Machine-learning estimates, not calculations

{"formula": "Fd-3m Mg2GeO4(110) on C2/c LiTa3O8(110)", "xc": "ML-r2SCAN+rVV10", "work of separation [J m-2]": 0.89}
{"formula": "NaCl-type NdTe(100)/delafossite PtCoO2(01-12) stack", "xc": "ML-r2SCAN+rVV10", "work of separation [J m-2]": 2.16}